ML-r2SCAN meta-GGA gives NbTiC in Fdd2, No. 43 a bare plasma frequency ωpl of 2.98 eV.
ML-r2SCAN meta-GGA gives Hf₂Co₃Pt₃ in Pmmm, No. 47 a bare plasma frequency ωpl of 3.31 eV.
ML-r2SCAN meta-GGA predicts that BaSrHfSi₂Te in I4/mmm, No. 139 has a bare plasma frequency ωpl of 2.00 eV.
ML-r2SCAN meta-GGA predicts that PdCuAu₆ in P4/mmm, No. 123 has a bare plasma frequency ωpl of 7.26 eV.
ML-r2SCAN meta-GGA gives Ta24W7Bi in Fmmm a bare plasma frequency ωpl of 4.30 eV.
ML-r2SCAN meta-GGA gives Zr₁₂Si₃CN₁₂O₂ in P2₁/m, No. 11 a bare plasma frequency ωpl of 3.21 eV.
ML-r2SCAN meta-GGA predicts that Fe3Ni2Pt in Cmmm has a bare plasma frequency ωpl of 6.13 eV.
ML-r2SCAN meta-GGA predicts that ZnAl₂ in Cmcm, No. 63 has a bare plasma frequency ωpl of 9.89 eV.
ML-r2SCAN meta-GGA predicts that La₂Cd₄As₃P in P2/m, No. 10 has a bare plasma frequency ωpl of 2.27 eV.
ML-r2SCAN meta-GGA predicts that HfZrCu₄Pt₁₀ in Pbam, No. 55 has a bare plasma frequency ωpl of 3.60 eV.
an ML model of the bands' velocities (r2SCAN, with PBEsol's spin-orbit correction) predicts that Fe21Co2B6Pt7 in R-3m has a r2SCAN plasma frequency of 3.09 eV.
ML-r2SCAN meta-GGA gives Ga₅Sn in R32, No. 155 a bare plasma frequency ωpl of 9.04 eV.
ML-r2SCAN meta-GGA predicts that CaCu₂Sb₂ in C2/m, No. 12 has a bare plasma frequency ωpl of 3.37 eV.
ML-r2SCAN meta-GGA gives La₄YAu₅ in P4/mmm, No. 123 a bare plasma frequency ωpl of 4.81 eV.
ML-r2SCAN meta-GGA gives HfPd2Au3 in C2/m a bare plasma frequency ωpl of 3.90 eV.
ML-r2SCAN meta-GGA gives Ba₂Rh₂PtSn₃ in Cm, No. 8 a bare plasma frequency ωpl of 3.58 eV.
ML-r2SCAN+U gives Ba₄Sb₃CoO₁₂ in Im3̄m, No. 229 a bare plasma frequency ωpl of 1.93 eV.
ML-r2SCAN meta-GGA gives Ba2Pd7In12 in P-6 a bare plasma frequency ωpl of 3.55 eV.
ML-r2SCAN meta-GGA gives Al₄InCu₅Ni₁₀ in P1, No. 1 a bare plasma frequency ωpl of 4.47 eV.
ML-r2SCAN meta-GGA gives NiB₈ in Imma, No. 74 a bare plasma frequency ωpl of 2.34 eV.
ML-r2SCAN meta-GGA predicts that Zr₃Cu₂Ga in P4/mmm, No. 123 has a bare plasma frequency ωpl of 3.41 eV.
ML-r2SCAN meta-GGA predicts that ZrW₃O in P4/nmm, No. 129 has a r2SCAN plasma frequency of 4.51 eV.
ML-r2SCAN meta-GGA predicts that Ti2IrPtCu2Al2 in P-4m2 has a bare plasma frequency ωpl of 2.95 eV.
ML-r2SCAN+rVV10 gives C29H4 in P-3m1 a bare plasma frequency ωpl of 3.20 eV.